Calculated results with some random noise added

monoclinic ZrO2 (P21/c), C on the O sublattice as a nearest neighbour of C occupying one O site
functional: approximate HSE06
remark: a level of C_O–C_O may be missing
energy gain upon C_O(-2) + C_O(+2) → C_O–C_O(0): 4.65 eV

diamond-cubic Ge, N on Ge's site next to S on Ge's site
functional: approximate HSE06
binding energy evaluated at mid-gap: 2.65 eV

wurtzite ZnO, Ag_Zn-Ga_Zn complex
functional: approximate HSE06
binding energy with pair and constituents neutral: 1.58 eV

crystalline InGaZnO4, with Ga and Zn ordered in rows, Ga vacancy and one Al atom in place of a host Zn atom side by side
functional: approximate HSE06
remark: Al_Zn–v_Ga(-2) can rearrange into a lower defect; Al_Zn–v_Ga can rearrange into a lower defect; v_Ga can rearrange into a lower defect
binding energy (positive if they attract) (Al_Zn(+1) + v_Ga(-3) → Al_Zn–v_Ga(-2)): 1.48 eV

zinc-blende GaAs (F-43m), Zn at a site normally held by Ga in the first coordination shell of Zn occupying one Ga site
functional: approximate HSE06
binding energy (attraction positive) for Zn_Ga(-1) + Zn_Ga(-1) → Zn_Ga–Zn_Ga(-2): -0.03 eV

polar orthorhombic HfO2, nearest-neighbor pair of an extra, interstitial H atom and a Ta atom occupying a Hf site
functional: approximate HSE06
remark: some electrons of Ta_Hf–H_i(-5) may be the host's own; some electrons of Ta_Hf(-4) may be the host's own
binding energy (positive if they attract) (Ta_Hf(-4) + H_i(-1) → Ta_Hf–H_i(-5)): -0.25 eV

SiGe, ordered as zinc blende (the real alloy is random), C_Si substitutional defect paired with Sb on the Si sublattice at nearest-neighbour distance
functional: approximate HSE06
remark: C_Si–Sb_Si(+1) can rearrange into a lower defect; C_Si(0) can rearrange into a lower defect
binding energy (positive if they attract) (Fermi level at mid-gap): 0.14 eV

diamond, O_C substitutional defect immediately neighbouring the O_C substitutional defect
functional: approximate HSE06
energy gain upon O_C(+1) + O_C(+1) → O_C–O_C(+2): 4.16 eV

beta-Si3N4 (P63/m), Al_Si-H_i pair
functional: approximate HSE06
complex binding energy with E_F at the conduction band's bottom: -0.5 eV

β-Ga2O3, hafnium in place of one gallium atom paired with substitutional titanium on the gallium sublattice
functional: approximate HSE06
charge-neutral pair binding energy: 0.38 eV

HfZrO4 (Pc), first-neighbour pair formed by Al substituting for Zr and the W-on-Hf substitution, an ordered alloy
functional: approximate HSE06
neutral-state association energy: 2.82 eV

wurtzite AlN (P63mc), complex of scandium at an aluminum site and an extra, interstitial nitrogen atom
functional: approximate HSE06
binding energy of the -1 complex: 0.54 eV

diamond cubic Si (Fd-3m), interstitial C beside As in place of one Si atom
functional: approximate HSE06
binding energy with the Fermi level at the valence band's top: 0.06 eV

theta-Al2O3, single H interstitial directly beside the H interstitial
functional: approximate HSE06
binding energy for E_F pinned at mid-gap: 0 eV

bixbyite Sc2O3, N on the O sublattice in the first coordination shell of substitutional N on the O site
functional: approximate HSE06
reaction energy gain for N_O(-1) + N_O(-1) → N_O–N_O(-2): -0.15 eV

4H-SiC, Sc replacing a Si atom next to a vacancy on the C site
functional: approximate HSE06
fixed-charge binding energy for Sc_Si(-1) + v_C(+1) → Sc_Si–v_C(0): 2.99 eV